Please note that all values here are machine-learned estimates of the indicated method's results, not actual calculations or measurements. Some random noise has been added.

ML-r²SCAN predicts the relaxed work of separation for In(101) on VN(001) (rock salt type) with a sheet density of 5.2e14 magnesium atoms per cm² trapped beneath the film (remark: not checked against measurements) to be 0.96 J/m².
ML-r²SCAN+rVV10 | Ga(010) on WSi-terminated W$_{5}$Si$_{3}$(110) (W5Si3 type) with an amount of boron equivalent to 1.29 ML where the two meet (remark: this method has passed no lab check, and failed one on pairs that react) | relaxed separation work | about 2.0 J/m²
Using ML-r²SCAN+rVV10, we find that the relaxed separation energy per unit area for an overlayer of Pd(111) on SrSnO$_{3}$(001) (orthorhombic perovskite type) with boron at 0.43 monolayer coverage at the buried interface (remark: this method failed a lab check: a work of adhesion's change between two substrates) is 2.67 J/m².
For TiN(001) on LaPO$_{4}$(010) (monazite type) with 5.8 sulfur atoms per square nanometre trapped beneath the film (remark: this method failed a lab check: a work of adhesion's change between two substrates), the impurity-modified work of separation expected from ML-r²SCAN+rVV10 is 0.4 J/m².
According to ML-r²SCAN, the relaxed work of adhesion for V-terminated V$_{3}$Si(001) (A15 type) coated with W(110), with 10.3 atoms of nitrogen per square nanometre at the boundary (remark: not checked against measurements) equals 3.63 J/m².
